Surrogate-model predictions

Crystal, Functional, Remark, Work of separation [J/m²]
TaN(11-20) (P-62m)/cubic Fe(100) junction, estimated r²SCAN+rVV10, -, 3.86
tetragonal SrS2(001)/tetragonal KN3(001) junction, estimated r²SCAN+rVV10, -, 0.94
Sr(001)/MoN(0001) stack, estimated r²SCAN+rVV10, "this method has passed no lab check, and failed one on pairs that react", 2.48
hexagonal Ti3Se4(10-10)/C15 ScNi2(100) junction, estimated r²SCAN+rVV10, -, 2.23
Nb(110) on Si3N4(0001) (β-silicon nitride structure), estimated r²SCAN+rVV10, this method failed its lab check, 3.4
L12 VIr3(110)/tetragonal RbAgO(110) junction, estimated r²SCAN+rVV10, this method failed a lab check: work of separation, 1.64
hexagonal MgB2(10-11)/cubic Mg3NF3(100) junction, estimated r²SCAN+rVV10, this method failed a lab check: work of separation, 1.01
hexagonal MoC(10-10)/rhombohedral B13C2(0001) junction, estimated r²SCAN+rVV10, -, 4.61
tetragonal TaP(001)/orthorhombic Ta3I7(001) junction, estimated r²SCAN+rVV10, this method failed a lab check: work of separation, 1.14
fcc Cu(110)/orthorhombic SrGd2O4(001) junction, estimated r²SCAN+rVV10, this method failed a lab check: work of separation, 1.09
A15 Cr3Si(100)/fcc Rh(111) junction, estimated r²SCAN+rVV10, -, 5.4
PbFCl-type LaSF(001)/orthorhombic OsP2(101) junction, estimated r²SCAN+rVV10, -, 1.28
orthorhombic FeB(110)/tetragonal AgGaSe2(101) junction, estimated r²SCAN+rVV10, this method failed a lab check: work of separation, 1.39
hexagonal PtSb(10-10)/monoclinic HgCdO2(11-1) junction, estimated r²SCAN+rVV10, this method failed a lab check: work of separation, 0.7
I41md NbAs(001) on I41/amd Mo2N(101), estimated r²SCAN+rVV10, -, 4.73
antiperovskite Ti3AlN(100)/CsCl-type LiTl(100) junction, estimated r²SCAN+rVV10, -, 1.63
cubic DyH2(111)/hexagonal Ta2AlC(0001) junction, estimated r²SCAN+rVV10, -, 2.66
fcc Al(100)/cubic Ti2C(100) junction, estimated r²SCAN+rVV10, -, 2.77
cubic RuAl(100)/tetragonal Zr2Si(211) junction, estimated r²SCAN+rVV10, -, 5.58
hexagonal AlB2(10-12)/fcc Au(110) junction, estimated r²SCAN+rVV10, -, 2.67
monoclinic ZrS3(001)/tetragonal InGaSb2(112) [zincblende (110)] junction, estimated r²SCAN+rVV10, -, 0.21
trigonal La2O3(01-11)/cubic Ho2O3(110) junction, estimated r²SCAN+rVV10, -, 1.55
rhombohedral Sr2NI(11-20)/orthorhombic YCuS2(001) junction, estimated r²SCAN+rVV10, -, 0.73
hexagonal Ho(0001)/β-Mo2N(001) junction, estimated r²SCAN+rVV10, -, 3.48